Neural-network predictions for materials that may not exist (not first-principles results):

rhombohedral CaSnF<sub>6</sub>(01-12) with a tetragonal MoO<sub>2</sub>(100) overlayer, fit 2 / ML-r2SCAN+rVV10 with HSE06 band edges (remark: this method failed a lab check) / Schottky barrier to the conduction band: 2.29 eV
C14H12ClN5O2 [P-1] / ML-r2SCAN+rVV10 / average electron effective mass: 7.7 m_e
FeGa<sub>4</sub> [P4/mmm] / ML-HSE06 hybrid DFT / predicted energy gap: 0.00 eV
amorphous La80Hf15Si5 oxide / ML-r2SCAN with HSE06's shift (remark: a learned potential made the glass; this method failed a lab check) / predicted Tauc optical gap: 5.14 eV
CaMgBr<sub>4</sub> [P2<sub>1</sub>/c] / ML-r2SCAN meta-GGA / average electron effective mass: 0.38 m_e
Mn3CoSb2 [P-4m2] / ML-r2SCAN meta-GGA / bulk elastic modulus: 77 GPa
amorphous tin gallium tungsten oxide (Ga/(Sn+Ga+W) = 0.33, W/(Sn+Ga+W) = 0.13) / ML-r2SCAN with HSE06's shift (remark: a learned potential made the glass; this method failed a lab check) / predicted Tauc optical gap: 3.25 eV
BaCu<sub>2</sub>Sn<sub>2</sub> [I4/mmm] / ML-r2SCAN meta-GGA / plasma energy: 5.28 eV
α-In<sub>2</sub>Se<sub>3</sub> monolayer (tetrahedral In down) in contact with Ag(110) / ML-r2SCAN+rVV10 with HSE06 band edges (remark: this method failed a lab check) / Schottky barrier to the conduction band: 0.11 eV
TbPd2P2 [Pnma], (101) surface / an ML model of the study of adsorption in HSE06+D4 (starting from r2SCAN+rVV10's structures) / ΔE_O* (HSE06+D4): -0.78 eV
CsCu2Ti2Te8 [Cm] / ML-r2SCAN+rVV10 / shear modulus: 14.1 GPa
cubic GaP(110)/orthorhombic Bi<sub>2</sub>MoO<sub>6</sub>(110) heterointerface / ML-r2SCAN+rVV10 with HSE06 band edges / E<sub>v</sub>(GaP) - E<sub>v</sub>(Bi<sub>2</sub>MoO<sub>6</sub>): 2.14 eV